According to ML-r2SCAN, the Mo5Si3/InAlP2(001) interface has an interface energy of 1.25 J/m².
According to ML-r2SCAN, the PtZn/Si(111) interface, with Te segregated at the interface has an interface energy of 0.47 J/m².
At the ML-r2SCAN level, the PdGa5/CdSe(000-1) interface shows an interface energy of 0.21 J/m².
At the ML-r2SCAN level, the TiNi/InAlAs2(001) interface shows an interface energy of 0.25 J/m².
According to ML-r2SCAN, the Yb3Ge5/ZnO(000-1) interface has an interface energy of -2.47 J/m².
At the ML-r2SCAN level, Ir2Si on ZnO(000-1) shows an interface energy of 0.51 J/m².
According to ML-r2SCAN, the VIr/Si(110) interface, with C segregated at the interface has an interface energy of 0.50 J/m².
According to ML-r2SCAN, the K/InAlAs2(001) interface has an interface energy of -0.29 J/m².
At the ML-r2SCAN level, Ti on BeTe(001) shows an interface energy of 0.13 J/m².
According to ML-r2SCAN, the Sc2Pt/β-Ga2O3(-201) interface has an interface energy of -4.87 J/m².
According to ML-r2SCAN, VPd3 on AlGaSb2(110) has an interface energy of -0.30 J/m².
According to ML-r2SCAN, CoSi2 on AlGaN2(10-10) has an interface energy of 1.91 J/m².